Machine-learning estimates, not calculations

Compound & Functional & Work of separation [J/m²] \\
\hline
Pm(0001)/Ir3Si(001) & estimated r²SCAN+rVV10 & 4.46 \\